Surrogate-model predictions

Within estimated HSE06, the Li_Hf–Si_O complex in monoclinic HfO₂ [P2₁/c] is found to have a binding energy of the complex (Li_Hf′ + Si_O•••••• ⇌ (Li_Hf–Si_O)•••••, > 0 is attractive) of 5.56 eV.
Within ML-predicted r²SCAN, Au migration by the interstitial mechanism in BeO [P63mc] (wurtzite, charge +1) is found to have a migration barrier of 0.76 eV.
The B_In–Mg_Ga complex in Ga1 In1 O4 Zn1 [P2/m] (alloy in an ordered configuration) was studied in ML-estimated HSE06, where its binding energy of the complex (neutral pair from neutral constituents, > 0 is attractive) equals 0.61 eV.
Ga on Al's site next to Nb on Al's site in zinc-blende AlAs [F-43m] was studied in ML-estimated HSE06 (remark: shallow levels aren't counted), where its (2+/+) charge transition level above the VBM equals 0.62 eV.
Within ML-estimated HSE06, the Ga_Si–Se_C complex in 4H-SiC [P6₃mc] is found to have a binding energy of the complex (Ga_Si′ + Se_C• ⇌ (Ga_Si–Se_C)×, > 0 is attractive) of 0.93 eV.
The N_C–Clᵢ complex in cubic diamond (C) was studied in surrogate HSE06, where its binding energy of the complex (N_C• + Clᵢ× ⇌ (N_C–Clᵢ)•, > 0 is attractive) equals 2.02 eV.
Within surrogate HSE06, As on N's site next to Hf on Al's site in wurtzite AlN [P63mc] is found to have a binding energy of the complex (As_N× + Hf_Al• ⇌ (As_N–Hf_Al)•, > 0 is attractive) of 0.06 eV.
Within estimated HSE06, the C_Te–F_Te complex in zinc-blende ZnTe is found to have a binding energy of the complex (Fermi level at the conduction band minimum, > 0 is attractive) of -0.13 eV.